Estimates, from a fitted model

ML-estimated fundamental band gap [eV]
La$_{5}$Cu$_{6.33}$S$_{6.98}$Se$_{0.02}$O$_{4}$ | 2.18
Ti$_{0.98}$Co$_{0.02}$O$_{2}$ | 3.15
In$_{1.5}$Ga$_{0.5}$CuS$_{3.5}$ | 1.63
Tb$_{2}$O$_{2}$Fe$_{2}$OS$_{2}$ | 1.71
YEu$_{5}$P$_{6}$ClO$_{21}$ | 3.08
KSbTe$_{2}$ | 0.50
Ag$_{5}$YBa$_{2}$O$_{6}$ | 2.16
Si$_{0.9}$Ge$_{0.1}$Fe$_{2}$S$_{4}$ | 1.27
Al$_{0.77}$Ga$_{0.23}$As$_{0.9}$Sb$_{0.1}$ (F$\bar{4}$3m, cubic) | 1.87
Tl$_{3}$PO$_{3}$ | 2.51
KTa$_{3}$Se$_{2}$O$_{12}$ | 3.98
SrNd<sub>2</sub>CuO<sub>5</sub> | 2.13
Sn$_{0.15}$Te$_{0.2}$Pb$_{0.85}$Se$_{0.8}$ | 0.11
Rb$_{1.54}$Cs$_{0.46}$TeBr$_{6}$ | 2.11
InGaB$_{2}$O$_{6}$ | 5.18
InGaAlSb3 | 0.88